{"formula": "Mg3Se2S", "sg": "Cc", "case": "Li at the Mg position, at the chemical potential limit most favorable to the defect", "xc": "ML-r2SCAN+rVV10 with HSE06 band edges", "remark": "further charges may be stable", "energy of defect formation with the Fermi level at the gap centre [eV]": 0.34}
{"formula": "zinc aluminate", "sg": "Fd-3m", "case": "interstitial H atom, at the chemical potential limit most favorable to the defect", "xc": "ML-r2SCAN with HSE06 band edges", "remark": "further charges may be stable", "energy of defect formation with the Fermi level at the gap centre [eV]": 1.88}
{"formula": "Ba2MgBi2", "sg": "Cmc2_1", "case": "La at the Ba position, at the chemical potential limit most favorable to the defect", "xc": "ML-r2SCAN+rVV10 with HSE06 band edges", "remark": "further charges may be stable", "energy of defect formation with the Fermi level at the gap centre [eV]": 0.09}
{"formula": "silver tetrafluoroaurate", "sg": "R3m", "case": "interstitial H atom", "xc": "an ML model of the study of a defect (r2SCAN+rVV10, against HSE06's band edges)", "remark": "further charges may be stable", "ΔHf of the defect at EF = E_VBM + Eg/2 in its most favorable growth limit [eV]": 0.96}
{"formula": "CeMg3Bi3", "sg": "R-3", "case": "Ca at the Ce position, at the chemical potential limit most favorable to the defect", "xc": "ML-r2SCAN+rVV10 with HSE06 band edges", "remark": "further charges may be stable", "energy of defect formation with the Fermi level at the gap centre [eV]": 0.14}
{"formula": "Cu4SnP10", "sg": "R3m", "case": "N at the P position, at the chemical potential limit most favorable to the defect", "xc": "ML-r2SCAN with HSE06 band edges", "remark": "further charges may be stable", "energy of defect formation with the Fermi level at the gap centre [eV]": 1.63}
{"formula": "ZnAl2Te4", "sg": "P4/nbm", "case": "Li on Zn's site, in the growth that favours it most", "xc": "ML-r2SCAN+rVV10 with HSE06 band edges", "remark": "further charges may be stable", "energy of defect formation with the Fermi level at the gap centre [eV]": 0.11}
{"formula": "CdP2", "sg": "P43212", "case": "Rh on P's site", "xc": "an ML model of the study of a defect (r2SCAN, against HSE06's band edges)", "remark": "further charges may be stable", "ΔHf of the defect at EF = E_VBM + Eg/2 in its most favorable growth limit [eV]": 2.62}
{"formula": "velikite (Cu2HgSnS4)", "case": "interstitial Cl atom", "xc": "an ML model of the study of a defect (r2SCAN, against HSE06's band edges)", "remark": "further charges may be stable", "ΔHf of the defect at EF = E_VBM + Eg/2 in its most favorable growth limit [eV]": 2.65}
{"formula": "Ba4In2Te2Se5", "sg": "C2/m", "case": "Te on In's site, in the growth that favours it most", "xc": "ML-r2SCAN+rVV10 with HSE06 band edges", "remark": "further charges may be stable", "energy of defect formation with the Fermi level at the gap centre [eV]": 1.29}
{"formula": "Cu3Ga3Te4S2", "sg": "C2", "case": "vacant Te site, at the chemical potential limit most favorable to the defect", "xc": "ML-r2SCAN+rVV10 with HSE06 band edges", "remark": "further charges may be stable", "energy of defect formation with the Fermi level at the gap centre [eV]": 1.98}
{"formula": "In4SbP3", "sg": "P-43m", "case": "interstitial C atom", "xc": "an ML model of the study of a defect (r2SCAN+rVV10, against HSE06's band edges)", "remark": "further charges may be stable", "ΔHf of the defect at EF = E_VBM + Eg/2 in its most favorable growth limit [eV]": 4.30}
{"formula": "GaAlSb2", "sg": "R3m", "case": "interstitial H atom, at the chemical potential limit most favorable to the defect", "xc": "ML-r2SCAN+rVV10 with HSE06 band edges", "remark": "further charges may be stable", "energy of defect formation with the Fermi level at the gap centre [eV]": 1.81}
{"formula": "diyttrium tricarbonate", "sg": "I2_13", "case": "Bi at the Y position, at the chemical potential limit most favorable to the defect", "xc": "ML-r2SCAN with HSE06 band edges", "remark": "further charges may be stable", "energy of defect formation with the Fermi level at the gap centre [eV]": 0.21}
{"formula": "Ag2CdSnS4", "sg": "Pc", "case": "Li at the Cd position, at the chemical potential limit most favorable to the defect", "xc": "ML-r2SCAN+rVV10 with HSE06 band edges", "remark": "further charges may be stable", "energy of defect formation with the Fermi level at the gap centre [eV]": 0.33}
{"formula": "AlSb", "sg": "P63mc", "case": "interstitial F", "xc": "an ML model of the study of a defect (r2SCAN+rVV10, against HSE06's band edges)", "remark": "further charges may be stable", "ΔHf of the defect at EF = E_VBM + Eg/2 in its most favorable growth limit [eV]": 1.16}
{"formula": "BeZnGe2As4", "sg": "I-4", "case": "interstitial H atom, at the chemical potential limit most favorable to the defect", "xc": "ML-r2SCAN with HSE06 band edges", "remark": "further charges may be stable", "energy of defect formation with the Fermi level at the gap centre [eV]": 2.00}
{"formula": "Cu2HgIn2Te5", "sg": "Cm", "case": "In vacancy, in the growth that favours it most", "xc": "ML-r2SCAN with HSE06 band edges", "remark": "further charges may be stable", "energy of defect formation with the Fermi level at the gap centre [eV]": 1.11}
{"formula": "CaAs2O6", "sg": "P-31m", "case": "As interstitial, at the chemical potential limit most favorable to the defect", "xc": "ML-r2SCAN with HSE06 band edges", "remark": "further charges may be stable", "energy of defect formation with the Fermi level at the gap centre [eV]": 4.32}
{"formula": "strontium hafnium selenide", "sg": "Pnma", "case": "vacant Se site, at the chemical potential limit most favorable to the defect", "xc": "ML-r2SCAN with HSE06 band edges", "remark": "further charges may be stable", "energy of defect formation with the Fermi level at the gap centre [eV]": 0.34}
{"formula": "CdHgS2", "sg": "P3m1", "case": "S on the Hg site, at the chemical potential limit most favorable to the defect", "xc": "ML-r2SCAN+rVV10 with HSE06 band edges", "remark": "further charges may be stable", "energy of defect formation with the Fermi level at the gap centre [eV]": 1.62}
{"formula": "Sr4AlNbO8", "sg": "P2_1/c", "case": "F at the O position, at the chemical potential limit most favorable to the defect", "xc": "ML-r2SCAN with HSE06 band edges", "remark": "further charges may be stable", "energy of defect formation with the Fermi level at the gap centre [eV]": -0.69}
{"formula": "Mg3SiHgSb2P6", "sg": "P-1", "case": "Hg on Si's site, in the growth that favours it most", "xc": "ML-r2SCAN with HSE06 band edges", "remark": "further charges may be stable", "energy of defect formation with the Fermi level at the gap centre [eV]": 1.54}
{"formula": "MgAl2SiAs4", "sg": "Pmn2_1", "case": "interstitial H atom, at the chemical potential limit most favorable to the defect", "xc": "ML-r2SCAN with HSE06 band edges", "remark": "further charges may be stable", "energy of defect formation with the Fermi level at the gap centre [eV]": 1.70}
{"formula": "SrMg4GeTeSe5", "sg": "P-1", "case": "vacant Mg site, at the chemical potential limit most favorable to the defect", "xc": "ML-r2SCAN+rVV10 with HSE06 band edges", "remark": "further charges may be stable", "energy of defect formation with the Fermi level at the gap centre [eV]": 0.23}
{"formula": "Zn2TaN3", "sg": "Cmc2_1", "case": "interstitial Ag atom", "xc": "an ML model of the study of a defect (r2SCAN, against HSE06's band edges, with one trapped carrier's self-interaction removed)", "remark": "further charges may be stable", "ΔHf of the defect at EF = E_VBM + Eg/2 in its most favorable growth limit [eV]": 3.83}
{"formula": "Ti2Ni2GaSb", "sg": "I-42d", "case": "S on Sb's site, in the growth that favours it most", "xc": "ML-r2SCAN with HSE06 band edges", "remark": "further charges may be stable", "energy of defect formation with the Fermi level at the gap centre [eV]": 1.66}
{"formula": "Gd2Y6Si7O26", "sg": "C2/m", "case": "vacant Si site, at the chemical potential limit most favorable to the defect", "xc": "ML-r2SCAN with HSE06 band edges", "remark": "further charges may be stable", "energy of defect formation with the Fermi level at the gap centre [eV]": 4.47}
{"formula": "BiGdO3", "sg": "C2/c", "case": "Bi on Gd's site, in the growth that favours it most", "xc": "ML-r2SCAN with HSE06 band edges", "remark": "further charges may be stable", "energy of defect formation with the Fermi level at the gap centre [eV]": 0.34}
{"formula": "Mg4Te3S", "sg": "R3m", "case": "interstitial Co atom", "xc": "an ML model of the study of a defect (r2SCAN, against HSE06's band edges)", "remark": "further charges may be stable", "ΔHf of the defect at EF = E_VBM + Eg/2 in its most favorable growth limit [eV]": 1.72}
{"formula": "zinc orthogermanate", "sg": "I4/mmm", "case": "interstitial Co atom, at the chemical potential limit most favorable to the defect", "xc": "ML-r2SCAN with HSE06 band edges", "remark": "further charges may be stable", "energy of defect formation with the Fermi level at the gap centre [eV]": 1.28}
{"formula": "RaSb2F12", "sg": "P-1", "case": "O on F's site, in the growth that favours it most", "xc": "ML-r2SCAN+rVV10 with HSE06 band edges", "remark": "further charges may be stable", "energy of defect formation with the Fermi level at the gap centre [eV]": 1.97}